These calculated values have been blurred a little, so none is exact

monoclinic HfO<sub>2</sub> [P2<sub>1</sub>/c, no. 14], V<sub>O</sub>-Ca<sub>Hf</sub> complex
functional: approximate HSE
complex binding energy (Ca<sub>Hf</sub>[-2] + V<sub>O</sub>[0] → (Ca<sub>Hf</sub>–V<sub>O</sub>)[-2], isolated defects minus complex): 0.32 eV